MgIn2Ge6P12Au3 (Cmcm) by ML-r2SCAN meta-GGA => plasma frequency 2.09 eV